{"compound": "Sc12AlFeNiGe", "space_group": "P1, No. 1", "method": "ML-r²SCAN", "bulk modulus K [GPa]": 68}